ML-DFT-r2SCAN gives Y$_2$Pt$_4$InGa$_3$ (P-4m2, No. 115) a shear modulus of 25.6 GPa.
ML-DD-RSH-CAM with spin-orbit coupling gives Ca$_4$MgSi$_2$N$_6$ (Fddd, No. 70) an estimated band gap of 4.27 eV.